Estimated by a model fitted to DFT

- c-silicon, substitutional B impurity neighboring a substitutional O impurity: ML-estimated HSE06 E_b (Fermi level at the conduction band minimum, positive = bound) 0.32 eV
- corundum (alumina), Cu at the Al position neighboring Ga at the O position: ML-HSE06 E_b (Cu_Al^- + Ga_O^0 -> (Cu_Al–Ga_O)^-, positive = bound) 2.29 eV
- wurtzite GaN in P63mc, S on N's site next to Y on Ga's site: estimated HSE06 E_b (S_N^+ + Y_Ga^0 -> (S_N–Y_Ga)^+, positive = bound) -0.15 eV
- bixbyite indium oxide, Te at the O position neighboring an In vacancy: surrogate HSE06 E_b (Te_O^0 + V_In^0 -> (Te_O–V_In)^0, positive = bound) 4.06 eV